Estimated by a model fitted to DFT

ZrO2 (space group P42/nmc), C_Zr with a neighbouring V_Zr with charge -4, tetragonal | surrogate r2SCAN | long-range migration barrier 3.11 eV
Al2O3 (space group C2/m), P migration by the interstitial mechanism, θ-phase, charge +1 | ML-predicted HSE06 | energy barrier for diffusion (excluding formation) 0.72 eV